Q: What does ML-r²SCAN+rVV10 give for F-43m CuCl(110) on Pnma SrY2O4(100), fit 2?
A: The shortest interatomic distance across the interface is 1.80 Å.

Task: estimate the ML-r²SCAN+rVV10 result for P4/mmm TaRu(111) on P213 CoSi(100).
Answer: shortest interatomic distance across the interface 2.33 Å

Task: estimate the ML-r²SCAN+rVV10 result for Pm-3m LaPd3(110) on Imma MgB7(010).
Answer: shortest interatomic distance across the interface 2.13 Å

Q: What does ML-r²SCAN+rVV10 give for I-42d AgInTe2(001) on I41/amd LuVO4(100)?
A: The shortest interatomic distance across the interface is 2.29 Å.

Q: What does ML-r²SCAN+rVV10 give for orthorhombic ScGe(111) on monoclinic As2Te3(201), fit 2?
A: The shortest interatomic distance across the interface is 2.51 Å.

Q: What does ML-r²SCAN+rVV10 give for orthorhombic CuTe(001) on cubic SnTe(110)?
A: The shortest interatomic distance across the interface is 3.64 Å.

Task: estimate the ML-r²SCAN+rVV10 result for Cmc21 Si2N2O(110) on F-43m InP(111)A, fit 2.
Answer: shortest interatomic distance across the interface 2.06 Å

Q: What does ML-r²SCAN+rVV10 give for B1 LiF(100) on matlockite-type BaHBr(001)?
A: The shortest interatomic distance across the interface is 2.86 Å.

Task: estimate the ML-r²SCAN+rVV10 result for F-43m DyNiSb(110) on F-43m YNiSb(110).
Answer: shortest interatomic distance across the interface 2.53 Å

Q: What does ML-r²SCAN+rVV10 give for cubic ErAuSn(110) on orthorhombic ScAlN2(110) [wurtzite (10-10)]?
A: The shortest interatomic distance across the interface is 2.19 Å.

Q: What does ML-r²SCAN+rVV10 give for F-43m TaRuSb(110) on P63/m Si3N4(11-20)?
A: The shortest interatomic distance across the interface is 2.01 Å.

Q: What does ML-r²SCAN+rVV10 give for α-CaF2(110) on trigonal GeO2(10-11), fit 4?
A: The shortest interatomic distance across the interface is 1.78 Å.